# Values estimated by a neural network

Compound, Space group, Functional, Hole mass [m_e]
RaCaZrS4, "P2_1/m, #11", ML-r²SCAN, 1.15